Estimates, from a fitted model

Columns: ML-estimated volume per atom [Å³]; ML-estimated bulk modulus B [gigapascals]; ML-estimated Debye temperature [K]
K<sub>3</sub>GaAs<sub>2</sub>: 32, 20, 195
Fe<sub>23</sub>Si<sub>6</sub>: 11.4, 160, 468
I41/a BrH4IOSi6: 21, 14, 218
Pb<sub>2</sub>MgSeO<sub>6</sub>: 14.1, 69, 287
Ba5AgH5N3ClO3: 17.9, 38, 221
MgCo<sub>6</sub>Sn<sub>6</sub>: 16.5, 130, 370
H5RhAl3NClO2: 12.5, 43, 416
Ba0.08Sr0.92O: 17.4, 90, 404
Sr0.94Mn0.81Te0.9945W0.1755O6: 13.5, 100, 394
YbHg<sub>4</sub>Ge<sub>6</sub>Au<sub>6</sub>: 19.9, 90, 161
Rb<sub>3</sub>Al<sub>2</sub>F<sub>9</sub>: 15.3, 33, 313
rubidium pentafluoroaluminate: 17.7, 28, 274
AlP<sub>5</sub>O<sub>14</sub>: 13.1, 39, 480
CaPt<sub>3</sub>: 16.8, 170, 257
rhombohedral Sr<sub>0.1</sub>Ca<sub>0.9</sub>N<sub>6</sub> (R-3m, No. 166): 13.7, 45, 384
Nb2ReB2: 11.9, 290, 573